Learned estimates of DFT results (not calculations)

According to ML-HSE06 + SOC, Ga0.5625In0.4375As/Ga0.75In0.25As, strained to Zn0.875Mg0.125S (110) (remark: this method failed a lab check) has a VBO (In0.4375Ga0.5625As − In0.25Ga0.75As) of 0.1 eV. At the ML-r²SCAN with HSE06 band edges level, YIn3 on N-terminated diamond(001) (remark: this method failed a lab check) shows an electron Schottky barrier of 3.4 eV. At the ML-HSE06 hybrid DFT level, a H interstitial defect (H(i)) in Pt2SnS6 [C2/m] (remark: further charges may be stable) shows a (0/−) thermodynamic transition level above the valence band edge of 1.7 eV. At the ML-DFT (PBEsol) level, ScNbB4 [P6/mmm] shows an electron-phonon resistivity at 300 K of 6 μΩ-cm. According to an ML model of the study of a defect (r²SCAN, against HSE06's band edges, with one trapped carrier's self-interaction removed), interstitial H in Ti3SnO8 [P2] (remark: further charges may be stable) has a defect formation energy (DFE) with EF at the center of the band gap, under defect-favoring growth conditions of -0.6 eV. According to ML-r2SCAN meta-GGA, V2Ni13Ge5Pt3 [Cmmm] (remark: without LO-TO splitting) has a highest Γ-point phonon frequency of 303 cm^-1. At the ML-r2SCAN meta-GGA level, a neutral Ru vacancy in Co2RuGa3 [P4/mmm] (Ru-rich) shows a defect formation enthalpy ΔHf of 0.6 eV. According to ML-r2SCAN meta-GGA, ScMg2Zn [F-43m] has a predicted bandgap of 0.0 eV. According to ML-r²SCAN+U, Ba6Y2Co4O15 [Cc] has an E_form of -2.6 eV per atom. According to ML-r2SCAN meta-GGA, AgNbO3 (silver niobium oxide) [R3c] has a static dielectric constant κ of 54. At the ML-r2SCAN meta-GGA level, a film of Cd3Al on a-Al2O3 (remark: a learned potential made the glass; this method failed a lab check) shows an effective work function of the metal on the dielectric of 3.7 eV. At the ML-r²SCAN+rVV10 level, the (0001) surface of ZrO2 (zirconium dioxide) [P-3m1] shows a VBM depth below vacuum of 8.6 eV. According to ML-r2SCAN meta-GGA, a (110)-oriented BiNi7O12 surface [Im-3] has an O adsorption energy (r2SCAN) of 2.4 eV. At the ML-r2SCAN meta-GGA level, CuBSe2 [I-42d] (remark: without LO-TO splitting) shows a highest Γ-point phonon frequency of 580 cm^-1. According to ML-r²SCAN+rVV10, Ba6Zn9Fe2SnSe18 [Cmm2] (temperature: 300) has a κL (avg., isotopically pure, 300 K, r2SCAN-BTE) of 0.7 W m⁻¹ K⁻¹. According to ML-r2SCAN meta-GGA, a (0001)-oriented TbZnGe surface [P-3m1] has a vacuum work function of 2.9 eV. At the ML-r²SCAN with HSE06 band edges level, a Hg substitutional on Ge (HgGe) in CdGeP2 (cadmium germanium phosphide) [I-42d] (at the allowed chemical potentials that minimize its formation energy) (remark: further charges may be stable) shows a formation energy with the Fermi level at midgap of 1.5 eV. At the ML-r²SCAN with HSE06 band edges level, interstitial O (O(i)) in MgCu2O3 [Imm2] (at the allowed chemical potentials that minimize its formation energy) (remark: further charges may be stable) shows a formation energy with the Fermi level at midgap of 1.9 eV. According to ML-r2SCAN meta-GGA, glassy Te0.5Ge0.32Ga0.18 (remark: a learned potential made the glass) has a DC dielectric constant of 22. According to ML-r²SCAN+rVV10 with HSE06 band edges, the Mo(110)/KBr(001) (rock salt structure) interface has an electron Schottky barrier of 1.6 eV. According to ML-r2SCAN meta-GGA, Zn2Cu2SnGeSe6 [P21] has a κL (avg., isotopically pure, 300 K, r2SCAN-BTE) of 1.9 W m⁻¹ K⁻¹. At the ML-r²SCAN+rVV10 with HSE06 band edges level, I4/mmm Pt2Si(112) on Fm-3m CaS(100), fit 2 (remark: this method failed a lab check) shows an electron Schottky barrier of 1.4 eV. According to ML-r²SCAN with HSE06 band edges, an Y substitutional on Ca (YCa) in CaTi2O5 [Pbam] (at the allowed chemical potentials that minimize its formation energy) (remark: further charges may be stable) has a formation energy with the Fermi level at midgap of -1.9 eV. According to ML-HSE06 hybrid DFT, NdMgPd4H7 [F-43m] (remark: 4f levels left out) has a predicted bandgap of 0.0 eV.